amorphous Ge-Sb-Te-Si (28 at.% Sb, 24 at.% Te and 19 at.% Si, balance Ge) by ML-r2SCAN with HSE06's shift (remark: a learned potential made the glass; this method failed a lab check) → predicted optical band gap Eg from the Tauc plot 0.4 eV
amorphous Al55Si45 oxynitride with 18% N by ML-r2SCAN with HSE06's shift (remark: a learned potential made the glass; this method failed a lab check) → predicted optical band gap Eg from the Tauc plot 5.6 eV
amorphous barium aluminum tellurium oxide (Ba0.42Al0.36Te0.22O1.4) by ML-r2SCAN with HSE06's shift (remark: a learned potential made the glass; this method failed a lab check) → predicted optical band gap Eg from the Tauc plot 4.1 eV
amorphous Fe57Ge37Si6 oxide by ML-r2SCAN with HSE06's shift (remark: a learned potential made the glass; this method failed a lab check) → predicted optical band gap Eg from the Tauc plot 4.2 eV
amorphous La46Al28Ta26 oxide by ML-r2SCAN with HSE06's shift (remark: a learned potential made the glass; this method failed a lab check) → predicted optical band gap Eg from the Tauc plot 5.3 eV
amorphous Te-Zr-Ti-O (cation ratio Te:Zr:Ti = 74:16:10) by ML-r2SCAN with HSE06's shift (remark: a learned potential made the glass; this method failed a lab check) → predicted optical band gap Eg from the Tauc plot 3.6 eV
amorphous barium aluminum oxide (Ba0.54Al0.46O1.23) by ML-r2SCAN with HSE06's shift (remark: a learned potential made the glass; this method failed a lab check) → predicted optical band gap Eg from the Tauc plot 4.7 eV
amorphous Te-Si-Ta-Sb (25 at.% Si, 15 at.% Ta and 9 at.% Sb, balance Te) by ML-r2SCAN with HSE06's shift (remark: a learned potential made the glass; this method failed a lab check) → predicted optical band gap Eg from the Tauc plot 1.1 eV